compound	space group	functional	m$_{e}$* [m0]
BiCl$_{3}$F$_{2}$Rb$_{2}$	P$\bar{1}$	ML-r²SCAN+rVV10	1.39
silver pyrotungstate	Cmc2$_{1}$	ML-r2SCAN meta-GGA	1.12
CaSSb$_{2}$Sr$_{3}$	Immm	ML-r²SCAN+rVV10	0.34
GaLa$_{2}$Rb$_{3}$Se$_{6}$	C2/m	ML-r2SCAN meta-GGA	0.51
KRbSSe$_{2}$V	C2/m	ML-r²SCAN+rVV10	2.63
As$_{3}$Mg$_{2}$PSn$_{2}$	C2	ML-r²SCAN+rVV10	0.113
Mg2InAlO5	Cm	ML-r2SCAN meta-GGA	0.37
C4H10Cl2FeAs2	C2/c	ML-r²SCAN+rVV10	6.6
C$_{24}$H$_{38}$I$_{4}$NiO$_{4}$P$_{2}$S$_{4}$	P$\bar{1}$	ML-r²SCAN+rVV10	15.2
Sr4Al6O13	Iba2	ML-HSE06 with spin-orbit coupling where it matters, over all directions	0.47
H$_{18}$N$_{16}$S$_{2}$	P$\bar{1}$	ML-r²SCAN+rVV10	4.7
Y7Cu16TaO32	C2	ML-r2SCAN meta-GGA	2.53
NaGaSb2	P42/mnm	ML-r²SCAN+rVV10	0.250
Rb3Cr(OH)6	R-3c	ML-r²SCAN+U	0.51
KLiCrCl6	C2	ML-r²SCAN+U+rVV10	8.3
AgI$_{5}$K$_{4}$	Immm	ML-r²SCAN+rVV10	0.37
Mg5SSe4	P3m1	ML-r²SCAN+rVV10	0.256
Bi$_{2}$In$_{4}$Se$_{15}$Te$_{3}$	R3m	ML-r²SCAN+rVV10	0.32
N$_{2}$NaNp	Pm	ML-r2SCAN meta-GGA	3.3
CuInLa$_{2}$O$_{6}$	R3	ML-r²SCAN+U	6.1
AlAsSe$_{2}$Zn$_{2}$	C222	ML-r2SCAN meta-GGA	0.156
CdGePt2F10	C2/c	ML-r2SCAN meta-GGA	2.06
C$_{2}$H$_{18}$MnN$_{2}$O$_{12}$Se$_{2}$	P$\bar{1}$	ML-r²SCAN+U+rVV10	0.77
CsF$_{12}$In$_{3}$K$_{2}$	R$\bar{3}$m	ML-r2SCAN meta-GGA	0.62
CaGa$_{2}$InLi$_{4}$Sb$_{5}$	P$\bar{1}$	ML-r2SCAN meta-GGA	0.31
Cd$_{4}$CsF$_{32}$Hf$_{4}$Li$_{7}$	P$\bar{1}$	ML-r2SCAN meta-GGA	0.76
BrClCs$_{2}$O$_{6}$U$_{2}$	P2$_{1}$/m	ML-r2SCAN meta-GGA	22.7
LiSc(ZrN2)2	C2/m	ML-r2SCAN meta-GGA	0.38
Ge9H17ClO2	P-1	ML-r²SCAN+rVV10	1.45
As$_{4}$S$_{6}$Sb$_{2}$Se$_{3}$	P$\bar{1}$	ML-r²SCAN+rVV10	0.75
C$_{13}$H$_{18}$O$_{6}$	C2	ML-r²SCAN+rVV10	7.9
Al$_{2}$SeSiTe$_{2}$	Cmc2$_{1}$	ML-r2SCAN meta-GGA	0.51